Estimates from a network trained on simulations for materials that may not exist (not simulated directly).

Q: What does ML-r²SCAN+rVV10 give for As2O5 (C2/c)?
A: The bulk modulus is 136 GPa.

Task: estimate the ML-r²SCAN+rVV10 with HSE06 band edges result for an orthorhombic Sr2Sn(100)/cubic Li2O(111) junction.
Answer: valence offset (film less substrate) 3.87 eV

Q: What does ML-r2SCAN give for a neutral N vacancy in AlMg3N2 (P63/mmc) (N-rich)?
A: The defect formation energy is 3.38 eV.

Task: estimate the ML-r²SCAN with HSE06's shift result for Zr–Sn–Si–O glass (22 at.% Zr, 9.3 at.% Sn, 2 at.% Si and 66.7 at.% O) (remark: a learned potential made the glass; this method failed a lab check).
Answer: predicted Tauc gap 4.49 eV